Rough figures, taken from calculations and perturbed at random.

At the approximate r2SCAN level, the top of the highest hop in which the guest moves for O migration by the vacancy mechanism in SiC (P63mc, 4H, on C's site, paired with a vacancy of C, charge 0) is about 2.39 eV.
For a complex of La at the Hf position and N at the O position in ferroelectric orthorhombic HfO2, we find the approximate PBE0 transition level above valence band (+2/+1) to be about 2.20 eV.
Here the metastable transition level below conduction band (0/-1) for Sc on Hf's site next to Y on Hf's site in HfZrO4 (Pc, an ordered alloy) is given by approximate HSE06 as 4.45 eV.
In the case of F on O's site next to Zr on Sc's site in cubic Sc2O3 (Ia-3), the binding energy (positive if they attract) (F_O(+1) + Zr_Sc(0) → F_O–Zr_Sc(+1)) from approximate PBE0 is 0.25 eV.
Within approximate HSE06, the binding energy (positive if they attract) (Fermi level at mid-gap) for a complex of N at the P position and Si at the In position in zinc-blende InP comes to about -0.09 eV.
Within approximate r2SCAN+rVV10, the unrelaxed work of separation for 1L MoSe2/NbN(100) comes to 0.76 J/m².
The approximate HSE06 value of the binding energy (positive if they attract) (between neutral defects) for a complex of C at the O position and Nb at the Hf position in monoclinic HfO2 is about 2.10 eV.
The migration barrier (in all three dimensions) that approximate HSE06 assigns to interstitial Sn (Sn_i) diffusion in gallium phosphide GaP (F-43m, zinc-blende, q=0) is 1.1 eV.
At the approximate HSE06 level, the transition level below conduction band (+2/+1) for a complex of Fe at the Ga position and a N vacancy defect in wurtzite GaN is 2.67 eV.
Result for Na(110) on NaF(001) (rock salt structure), approximate r2SCAN+rVV10 with HSE06 band edges level, electron barrier: 2.1 eV.
Approximate r2SCAN | Mn_Al or Mn_Ga at the Al0.5Ga0.5As/GaAs(001) interface (1.56×10¹⁴ per cm²) | segregation energy (from the interior of GaAs) | about -0.07 eV
Based on approximate r2SCAN, the segregation energy (from the interior of GaAs) for In_Al or In_Ga at the Al0.25Ga0.75As/GaAs(001) interface (1.56×10¹⁴ per cm²) is estimated at about 0.0 eV.
